Within ML-r²SCAN+rVV10, Mg3In2P4 (Pnnm) is found to have a vibrational zero-point energy of 39.8 meV per atom. orthorhombic Li3TiVCuO6 (Fmm2) was studied in ML-r²SCAN+U, where its vibrational zero-point energy equals 69.0 meV per atom. Within ML-r²SCAN, orthorhombic YGaTiO5 (Pbam) is found to have a vibrational zero-point energy of 70.0 meV per atom. Within ML-r²SCAN, orthorhombic PaVO4 (Cmmm) is found to have a vibrational zero-point energy of 62.7 meV per atom. Within ML-r²SCAN+rVV10, triclinic SrPS4 (P-1) is found to have a vibrational zero-point energy of 45.4 meV per atom. hexagonal Rb2S2 (P-62m) was studied in ML-r²SCAN+rVV10, where its vibrational zero-point energy equals 24.3 meV per atom. monoclinic Ag3BiMg2O6 (C2/m) was studied in ML-r²SCAN, where its vibrational zero-point energy equals 58.3 meV per atom. tetragonal Sr2MgAg7 (P-4m2) was studied in ML-r²SCAN, where its vibrational zero-point energy equals 18.9 meV per atom. Within ML-r²SCAN, FeTeS (P21/c) is found to have a vibrational zero-point energy of 42.8 meV per atom. Within ML-r²SCAN, tetragonal AlGaB2N4 (P42) is found to have a vibrational zero-point energy of 116 meV per atom. Within ML-r²SCAN, SrScRhS4 (P21/m) is found to have a vibrational zero-point energy of 40.1 meV per atom. SrIn2SnO6 (R3) was studied in ML-r²SCAN+U, where its vibrational zero-point energy equals 59.4 meV per atom. triclinic Sr2Sb3O8 (P-1) was studied in ML-r²SCAN+U, where its vibrational zero-point energy equals 58.8 meV per atom. Within ML-r²SCAN, tetragonal Y6AgSn3 (P4/mbm) is found to have a vibrational zero-point energy of 20.6 meV per atom. Within ML-r²SCAN, tetragonal LaFe4Si7Sn (I4/mmm) is found to have a vibrational zero-point energy of 46.5 meV per atom. orthorhombic CaAl4ON4 (C2221) was studied in ML-r²SCAN, where its vibrational zero-point energy equals 90 meV per atom.